* (11-20) SbAsTe2Se surface (space group R3m, no. 160): ML-r2SCAN+rVV10 surface formation energy 0.45 J m-2
* (10-12) Lu3CuO5 surface (space group P63/mcm, no. 193): ML-r2SCAN surface formation energy 1.16 J m-2
* Hg3MgSe4 (space group I-42m), (110) surface: ML-r2SCAN surface formation energy 0.26 J m-2
* (201) Mn4O3 surface (space group C2/m, no. 12): ML-r2SCAN surface formation energy 0.93 J m-2
* (112) BaAuSc3 surface (space group I4mm, no. 107): ML-r2SCAN surface formation energy 0.77 J m-2
* (33-1) BaSrIn2Se5 surface (space group Cc, no. 9): ML-r2SCAN surface formation energy 0.44 J m-2
* Co7PdB4 (space group Amm2), (011) surface: ML-r2SCAN surface formation energy 2.47 J m-2
* (122) Ca4Cu3In surface (space group Pmm2, no. 25): ML-r2SCAN surface formation energy 0.67 J m-2
* (013) Cs5Mn5Br6F9 surface (space group P1, no. 1): ML-r2SCAN surface formation energy 0.22 J m-2
* (120) LiMgF3 surface (space group Pnma, no. 62): ML-r2SCAN surface formation energy 0.75 J m-2
* Ru5Sn7 (space group I4mm), (211) surface: ML-r2SCAN surface formation energy 1.37 J m-2
* ZrTa3B6 (space group Amm2), (010) surface: ML-r2SCAN surface formation energy 3.43 J m-2
* Ba13Ti4Ir2O21 (space group Im-3m), (100) surface: ML-r2SCAN surface formation energy 0.60 J m-2
* (21-30) Ge5C2N4 surface (space group P63cm, no. 185): ML-r2SCAN surface formation energy 2.00 J m-2
* LaMg6Ge4 (space group P-6m2), (20-21) surface: ML-r2SCAN surface formation energy 0.77 J m-2
* (101) Sr24Mg7RuO32 surface (space group C2/m, no. 12): ML-r2SCAN surface formation energy 0.67 J m-2
* (010) Ti3Hf surface (space group Cmme, no. 67): ML-r2SCAN surface formation energy 1.92 J m-2
* (100) Ag3Sn2Ge3P6 surface (space group I-43m, no. 217): ML-r2SCAN surface formation energy 0.86 J m-2
* (111) YNi3Sn surface (space group P4mm, no. 99): ML-r2SCAN+rVV10 surface formation energy 1.60 J m-2
* (101) BaB6 surface (space group P4/nbm, no. 125): ML-r2SCAN surface formation energy 1.78 J m-2
* (0001) Ta4TeS7 surface (space group P3m1, no. 156): ML-r2SCAN+rVV10 surface formation energy 0.17 J m-2
* (100) PSe2 surface (space group Pnnm, no. 58): ML-r2SCAN surface formation energy 0.10 J m-2
* (113) Ba2PtSnO6 surface (space group R-3m, no. 166): ML-r2SCAN+rVV10 surface formation energy 1.39 J m-2
* Fe9Nb10 (space group P-1), (100) surface: ML-r2SCAN+U+rVV10 surface formation energy 2.76 J m-2
* (102) La6Ge9B4IrPt12 surface (space group P2/m, no. 10): ML-r2SCAN surface formation energy 1.18 J m-2
* RhAuSn (space group F-43m), (100) surface: ML-r2SCAN surface formation energy 1.10 J m-2
* (11-20) MgInPSe surface (space group R3m, no. 160): ML-r2SCAN surface formation energy 0.61 J m-2
* (10-11) Sr26Co3Si8Rh5 surface (space group R-3m, no. 166): ML-r2SCAN surface formation energy 0.54 J m-2
* Ba2ZnAs2 (space group Ibam), (101) surface: ML-r2SCAN+rVV10 surface formation energy 0.67 J m-2
* (210) Y3CuN surface (space group Pm-3m, no. 221): ML-r2SCAN surface formation energy 1.25 J m-2
* (001) HfCoIrPd surface (space group Pm, no. 6): ML-PBEsol surface formation energy 2.28 J m-2
* (01-1) Sc3ZnIn2 surface (space group P1, no. 1): ML-r2SCAN surface formation energy 1.23 J m-2